Estimates, from a fitted model

Panel (b): NaAs$_4$F$_{13}$, room-temperature ML-estimated atomic volume 15.33 Å³.
The ML-estimated volume per atom of Ag$_3$Nd$_3$P$_4$S$_{16}$ is generally given as 22.2 Å^3.
Sn$_{14}$As$_{11}$Fe$_8$? ML-estimated volume per atom V₀ is 19.52 Å^3.
BaSbO2F    ML-estimated volume per atom V₀    18.15 Å³
At room temperature the ML-estimated volume per atom of Al$_6$Cs$_2$Ge$_3$Te$_{14}$ is approximately 36.8 Å³.
Just to confirm, the room-temperature ML-estimated volume per atom V₀ of Fe$_2$BaP$_2$O$_7$ is 13.18 Å³ per atom.
If I recall correctly, Sn$_2$Zr$_3$O has an ML-estimated mean atomic volume of 18.94 Å³.